Provenance: each value below was estimated by a machine-learned model emulating the named method, and none was calculated or measured. Some random noise has been added.

Our surrogate r2SCAN+rVV10 estimate of the relaxed film-substrate work of separation for Pt3Sn(111) on O-terminated delafossite-type PdCoO2(0001) with sulfur at an areal density of 11.2 nm^-2 where the two meet (remark: this method has passed no lab check, and failed one on pairs that react) is about 0.4 J/m2.
We report the surrogate r²SCAN work of separation after relaxation for Al3Sc(111)/fluorite-type CaF2(111) with 6.7e14 nitrogen atoms per square centimetre between film and substrate (remark: not checked against measurements) as 0.8 J/m2.
Estimated interfacial work of separation (both surfaces relaxed, impurity retained by the one that binds it more strongly) for Ca(111) deposited over carbon impurities at 1.1e15 cm⁻² on Al-terminated 211 MAX-type V2AlC(0001) (remark: this method has passed no lab check, and failed one on pairs that react) (surrogate r2SCAN+rVV10): 1.3 J/m2.
What does surrogate r²SCAN give for the relaxed separation work of Os(0001) bonded to anti-CdI2-type Ta2C(01-12) with hydrogen at 1/3 monolayer coverage in between (remark: not checked against measurements)? about 2.8 J/m2.
The surrogate r²SCAN prediction for the work of separation (relaxed, with the impurity staying on whichever surface gives the lower energy) of the Cu(111)/HfO2(-111) (baddeleyite type) interface after the addition of carbon at 1/2 monolayer coverage (remark: not checked against measurements) is 0.0 J/m2.
In this work, the film-substrate work of separation (including relaxation, with the impurity remaining on the surface where it is more stable) for rock salt-type MgO(110) coated with TiN(001), with a sheet density of 1.3e15 oxygen atoms per cm² at the boundary (remark: not checked against measurements) at the surrogate r²SCAN level is about 1.64 J/m2.
What does surrogate r²SCAN give for the impurity-modified work of separation of a film of Re(0001) on Pb-terminated tetragonal perovskite-type PbTiO3(100) with 8.4 atoms/nm² of oxygen at the interface (remark: not checked against measurements)? 0.1 J/m2.
